Machine-learning estimates, not calculations

film of YCu5(11-21) on TmIn3(110) / ML-estimated r2SCAN+rVV10 / work of separation 2.45 J/m^2
film of NbAu2(11-20) on SiC2N4(110) / ML-estimated r2SCAN+rVV10 (remark: this method failed a lab check: work of separation) / work of separation 0.81 J/m^2